Q: What does ML-DFT-r2SCAN give for glassy B0.61Al0.19P0.14Li0.06O1.58 (remark: a learned potential made the glass)?
A: The static relative permittivity ε_r is 4.26.

Q: What does ML-DFT-r2SCAN give for the (110) facet of nickel iridium telluride (Ni2IrTe6) (C2/m)?
A: The energy of fluorine adsorption with the regularized-restored SCAN (r²SCAN) functional is 0.27 eV.